Calculated results with some random noise added

| compound | symmetry | system | method | remark | result |
|---|---|---|---|---|---|
| SiC | F-43m | interstitial tantalum diffusion, 3C, charge +1 | approximate r2SCAN | r2SCAN's barrier changed by -0.30 eV from the smaller supercell to the larger, so it may not be converged in the cell's size; In r2SCAN, at the lowest form, the triplet lies only +0.33 eV from the closed shell before it relaxes, and it has a path only in the smaller cell | kinetic barrier to long-range diffusion (in all three dimensions) 1.02 eV |
| o-HfO2 | Pca21 | nearest-neighbor pair of a Ta atom occupying a Hf site and substitutional Al on the Hf sublattice | approximate HSE06 | - | binding energy (positive if they attract) (Al_Hf(-1) + Ta_Hf(+1) → Al_Hf–Ta_Hf(0)) 0.19 eV |
| α-Al2O3 | R-3c | Hf_Al substitution next to an O interstitial | approximate HSE06 | the host may rearrange around O_i(+2) | binding energy with the Fermi level at the valence band's top 0.15 eV |
| cubic InP | F-43m | nearest-neighbor pair of a P atom occupying an In site and a Cd_In substitution | approximate HSE06 | - | binding energy, neutral complex from neutral partners 1.2 eV |
| hafnon, HfSiO4 | - | P occupying one Si site adjacent to a single O vacancy | approximate HSE06 | - | binding energy associated with P_Si(-1) + v_O(0) → P_Si–v_O(-1) 0.97 eV |
| wurtzite GaN | - | Mn atom occupying a Ga site beside Ca substituting for Ga | approximate HSE06 | - | transition level above valence band (-1/-2) 2.64 eV |
| wurtzite AlN | P63mc | Ge_Al-Sc_Al pair | approximate HSE06 | - | binding energy (positive if they attract) (between neutral defects) 0.14 eV |
| silicon | - | Ga-on-Si substitution as a nearest neighbour of substitutional Te on the Si site | approximate HSE06 | - | +1/0 level relative to the VBM 1.03 eV |